Calculated results with some random noise added

When a nearest-neighbor pair of a vacancy on the oxygen site and boron at a silicon site in α-quartz SiO2 is calculated with approximate HSE06, the pair binding energy (B_Si(-1) + v_O(+2) → B_Si–v_O(+1)) is 4.9 eV.

We ran approximate HSE06 on a Mg_Hf substitution paired with substitutional yttrium on the hafnium sublattice in polar orthorhombic HfO2 and found that its pair binding energy for a Fermi level at the conduction band's bottom is -0.27 eV.

We ran approximate HSE06 on Hf on In's site next to Sn on In's site in InGaZnO4 (P2/m) (an ordered alloy) and found that its fixed-charge binding energy (q = +2) is -0.14 eV.

When Ge on the Si sublattice adjacent to P occupying one C site in 4H-SiC is calculated with approximate HSE06, the binding energy for E_F pinned at the valence band's top is 0.07 eV.

We ran approximate HSE06 on the O vacancy paired with the Al_Ge substitutional defect at nearest-neighbour distance in alpha-quartz GeO2 (P3121) (remark: a lower state of Al_Ge–v_O(+2) may be missing) and found that its complex binding energy, Al_Ge(0) + v_O(+2) → Al_Ge–v_O(+2) is 0.71 eV.

When yttrium substituting for hafnium next to a H_i interstitial in Hf0.5Zr0.5O2 in hafnia's polar orthorhombic form, with Hf and Zr in alternate (001) planes is calculated with approximate HSE06, the binding energy in the neutral charge state is 4.95 eV.

When the N_O substitutional defect in the first coordination shell of a single Sn atom replacing Zn in wurtzite ZnO is calculated with approximate HSE06 (remark: the host may rearrange around N_O(+3)), the binding energy (positive if they attract) (Fermi level at the valence band's top) is -0.69 eV.

We ran approximate HSE06 on C on S's site next to C on S's site in 2H-WS2 and found that its binding energy of the pair in charge state -1 is 0.66 eV.

We ran approximate HSE06 on a P atom occupying a Ge site next to a missing Si atom in zinc-blende SiGe (an ordered alloy) and found that its binding energy of the -1 complex is 1.33 eV.

When a B_Mg substitution next to Ga on the Mg site in MgO (Fm-3m) is calculated with approximate HSE06, the charge-neutral pair binding energy is 1.19 eV.

When F on O's site next to Hf on La's site in A-La2O3 is calculated with approximate HSE06 (remark: a level of Hf_La(0) may be missing), the pair binding energy at total charge +1 is 0.23 eV.

When substitutional As on the Ga sublattice beside substitutional As on the Ga sublattice in zinc-blende GaAs is calculated with approximate HSE06, the binding energy when E_F lies at mid-gap is 0.06 eV.